Approximate values from a learned model for possibly hypothetical materials (not calculations):

Formula & Symmetry & System & Method & Remark & Result \\
\hline
Tl2ZnGeO4 & P-1 & - & ML-r²SCAN & without LO-TO splitting & top optical phonon 770 cm⁻¹ \\
ScF$_{3}$(110) (Pm-3m) on ScNbO$_{4}$(110) (P2/c), fit 2 & - & - & ML-r²SCAN+rVV10 with HSE06 band edges & - & valence offset (film less substrate) -2.37 eV \\
Ta$_{2}$Fe$_{3}$Co & R-3m, rhombohedral & (0001) slab & ML-r²SCAN & - & work function 4.19 eV \\
amorphous In$_{0.79}$Sn$_{0.13}$Ge$_{0.08}$O$_{x}$ & - & - & ML-r²SCAN+rVV10 & a learned potential made the glass & Young's modulus 108 GPa \\
LiCu2Sn2Bi4 & I4/mmm & - & ML-r²SCAN & - & energy of formation 0.05 eV per atom \\
Sr$_{2}$NbN$_{3}$ & C2/c, monoclinic & Sr vacancy, at the allowed chemical potentials that minimize its formation energy & ML-r²SCAN with HSE06 band edges & further charges may be stable & formation energy with Fermi level in mid gap 2.52 eV \\
V2InC & P63/mmc & In migration by the vacancy mechanism, path: the easiest & ML-r²SCAN on a learned potential's paths & - & migration barrier 0.60 eV \\
LaMg$_{2}$(111) (Fd-3m) on top of B$_{6}$P(0001) (R-3m) & - & - & ML-r²SCAN+rVV10 with HSE06 band edges & this method failed a lab check & electron barrier 0.93 eV \\
NaTaS2 & P-6m2 & (0001) surface & ML-r²SCAN & - & ionization potential 1.94 eV \\
Ba$_{3}$Sr$_{2}$Bi$_{7}$ & P2/m, monoclinic & (12-1) slab & ML-r²SCAN+rVV10 & - & work function 3.46 eV \\
GaSb/In$_{0.6875}$Al$_{0.3125}$P$_{0.5}$Sb$_{0.5}$ interface, coherently strained to (001)-oriented InAs & - & - & ML-HSE06 + spin-orbit coupling & this method failed a lab check & electron barrier from the first layer into the second -0.05 eV \\
HgCdAsBr & Pmc2$_{1}$, orthorhombic & - & ML-r²SCAN+rVV10 & - & mean electron mass 0.180 electron masses \\
amorphous Ga82Ba18 oxide & - & - & ML-r²SCAN+rVV10 & a learned potential made the glass & density 5.13 g/cm³ \\
Ga$_{2}$AsP & P-4m2, tetragonal & (113) slab & ML-r²SCAN & - & surface energy 0.91 J/m² \\
Rb$_{2}$GeF$_{6}$ & Cc, monoclinic & - & ML-r²SCAN & - & electronic permittivity by r2SCAN 1.99 \\
AlTi$_{15}$O$_{32}$ & Cm, monoclinic & - & ML-r²SCAN+U & - & estimated band gap 0.08 eV \\
BaPd(010) (Cmcm)/SnO$_{2}$(110) (P4$_{2}$/mnm) interface & - & - & ML-r²SCAN+rVV10 & this method failed a lab check & work of separation 1.61 J/m² \\
CsNp$_{2}$O$_{7}$ & Pm, monoclinic & migration of the Cs vacancy, ion charge: 2, path: the easiest & ML-HSE06 on a learned potential's paths & - & migration barrier 1.03 eV \\
DySc$_{2}$Ga$_{6}$Cu$_{4}$ & P3m1, trigonal & - & ML-r²SCAN & 4f levels left out & estimated band gap 0.00 eV \\
amorphous Mo41Y36Al15Ti8 oxide & - & - & ML-r²SCAN+rVV10 & a learned potential made the glass & Young's modulus 82 GPa \\
As$_{2}$CuO$_{6}$ & C2/c, monoclinic & neutral Cu vacancy, Cu-rich conditions & ML-r²SCAN & - & defect formation energy 4.43 eV \\
AlP(110) contacted by YSb & - & - & ML-r²SCAN & - & interface energy 0.70 J/m² \\
a-Al$_{2}$Mg$_{2}$O$_{5}$/Ge heterojunction & - & - & ML-r²SCAN with hybrid band edges & a learned potential made the glass; this method failed a lab check & electron barrier 2.61 eV \\
Fe$_{3}$Co$_{9}$Re$_{3}$Ru & Fmm2, orthorhombic & - & ML-r²SCAN, quasi-harmonic to first order & - & mean linear thermal expansion at 300 K by r2SCAN 9.3 10⁻⁶/K \\